Estimates for ideal, clean interfaces

At the ML-estimated r²SCAN+rVV10 level, a cubic FeRh(110)/cubic YSb(100) stack shows a separation work of 2.18 J/m².

According to ML-estimated r²SCAN+rVV10, a cubic Au(111)/cubic CaS(100) stack (remark: this method failed a lab check: work of separation) has a separation work of 0.8 J/m².

At the ML-estimated r²SCAN+rVV10 level, an orthorhombic Ir$_{2}$Si(001)/rhombohedral CaSnO$_{3}$(10$\bar{1}$4) stack (remark: this method failed a lab check: work of separation) shows a separation work of 1.92 J/m².

At the ML-estimated r²SCAN+rVV10 level, Ni(111) on BN(110) (zinc blende structure) (remark: this method failed its lab check) shows an ideal work of separation (W$_{sep}$) of 2.12 J/m².

According to ML-estimated r²SCAN+rVV10, a hexagonal AlTi$_{4}$N$_{3}$(0001)/trigonal Ta$_{2}$C(0001) stack has a separation work of 5.86 J/m².

According to ML-estimated r²SCAN+rVV10, a cubic Ta(100)/GaSe(0001) (P$\bar{6}$m2) stack (remark: this method failed a lab check: work of separation) has a separation work of 2.25 J/m².

At the ML-estimated r²SCAN+rVV10 level, a hexagonal Ru(0001)/orthorhombic LaRhO$_{3}$(110) stack (remark: this method failed a lab check: work of separation) shows a separation work of 2.52 J/m².

According to ML-estimated r²SCAN+rVV10, TiAl(101) in contact with TiSi$_{2}$(001) (C49 structure) (remark: this method has passed no lab check, and failed one on pairs that react) has an ideal work of separation (W$_{sep}$) of 3.3 J/m².

According to ML-estimated r²SCAN+rVV10, an orthorhombic Ca$_{2}$SnO$_{4}$(010)/trigonal CaCd$_{2}$Sb$_{2}$(10$\bar{1}$1) stack has a separation work of 0.94 J/m².

At the ML-estimated r²SCAN+rVV10 level, Sr(111) in contact with TiSi$_{2}$(001) (C54 structure) (remark: this method has passed no lab check, and failed one on pairs that react) shows an ideal work of separation (W$_{sep}$) of 1.55 J/m².

At the ML-estimated r²SCAN+rVV10 level, a hexagonal PdTe(0001)/cubic Na$_{2}$Te(110) stack (remark: this method failed a lab check: work of separation) shows a separation work of 0.8 J/m².

According to ML-estimated r²SCAN+rVV10, a hexagonal YGa$_{2}$(0001)/cubic NbO(100) stack has a separation work of 2.73 J/m².